Approximate values from a learned model (not calculations):

ML-r2SCAN+rVV10 run on W5Si3(101) (W5Si3 type)–Co(0001) interface (remark: this method failed a lab check) finished: work of separation (WoS) = 4.34 J/m²
ML-r2SCAN+rVV10 run on CdF2(111) (fluorite type)–Cr(110) interface (remark: this method failed a lab check) finished: work of separation (WoS) = 1.64 J/m²